Machine-learning estimates, not calculations

compound, space group, case, method, remark, result
diamond cubic Si, Fd-3m, Ag on Si's site next to Au on Si's site, ML-HSE, shallow levels aren't counted, double acceptor level (-1/-2) above Ev 1.05 eV
AlN (aluminum nitride), -, interstitial nickel next to interstitial lithium, ML-predicted HSE, shallow levels aren't counted, double donor level (+2/+1) above Ev 1.94 eV